| Crystal | Symmetry | Functional | Electron effective mass [m_e] |
|---|---|---|---|
| CsIClF | R3m | ML-r2SCAN+rVV10 | 1.02 |
| RbCa3FeNb3O13 | P21 | ML-r2SCAN meta-GGA | 3.3 |
| Ca<sub>2</sub>Ga<sub>8</sub>NiGeO<sub>16</sub> | P1 | ML-r2SCAN meta-GGA | 0.59 |
| KNaRbBr<sub>3</sub> | P2<sub>1</sub>/m | ML-r2SCAN+rVV10 | 0.42 |
| C<sub>2</sub>H<sub>6</sub>KN<sub>4</sub>O<sub>4</sub>As | Fdd2 | ML-r2SCAN+rVV10 | 1.64 |
| Sc<sub>2</sub>Sn<sub>2</sub>O<sub>7</sub> | P2<sub>1</sub>/c | ML-r2SCAN meta-GGA | 0.47 |
| Pb2BiVO6 | P21/c | ML-r2SCAN+rVV10 | 1.77 |
| Cs<sub>2</sub>RbRe<sub>3</sub>Br<sub>12</sub> | Pm | ML-r2SCAN+rVV10 | 22.3 |